Machine-learning estimates, not calculations

Calculations on Pm-3m FeRh(100) on Fm-3m Ir(111) with estimated r²SCAN+rVV10 yield a separation work of 5.3 J/m².
Calculations on Sb(0001) on LaScO3(100) (orthorhombic perovskite structure) with estimated r²SCAN+rVV10 (remark: this method failed a lab check: a work of adhesion's change between two substrates) yield an ideal work of separation (W_sep) of 0.4 J/m².
With estimated r²SCAN+rVV10, we obtain for Pm-3n V3Ge(100) on Pnma YF3(010) (remark: this method failed a lab check: work of separation) a separation work of 0.7 J/m².
Calculations on trigonal Pr2O3(0001) on cubic GaAs(111)B with estimated r²SCAN+rVV10 yield a separation work of 1.2 J/m².
Calculations on tetragonal NbIr(100) on cubic TiRu(111) with estimated r²SCAN+rVV10 yield a separation work of 5.3 J/m².
With estimated r²SCAN+rVV10, we obtain for cubic CeO2(110) on orthorhombic NdScO3(100) a separation work of 1.9 J/m².
Calculations on cubic Rh2P(100) on cubic ScPt(110) with estimated r²SCAN+rVV10 yield a separation work of 3.9 J/m².
With estimated r²SCAN+rVV10, we obtain for monoclinic Ba2ZnO3(001) on cubic GaP(110) a separation work of 1.4 J/m².
Calculations on rhombohedral KNdTe2(10-11) on cubic GaSb(110) with estimated r²SCAN+rVV10 yield a separation work of 0.3 J/m².
With estimated r²SCAN+rVV10, we obtain for tetragonal NbP(103) on cubic TaC(100) a separation work of 1.6 J/m².
With estimated r²SCAN+rVV10, we obtain for Fm-3m Pb(110) on P-4m2 InGaP2(100) [zincblende (110)] (remark: this method failed a lab check: work of separation) a separation work of 0.8 J/m².
Calculations on orthorhombic NiGe(001) on TiO2(100) [P42/mnm] with estimated r²SCAN+rVV10 (remark: this method failed a lab check: work of separation) yield a separation work of 0.8 J/m².